compound	space group	theory	result
monoclinic Ag4CdSi2Te7	C2	ML-r2SCAN+rVV10	modulus of elasticity in shear 14.0 GPa
vanadium(110)/zinc oxide (10−10)	-	ML-r2SCAN+rVV10 with HSE06 band edges	Ec − EF at the interface -0.29 eV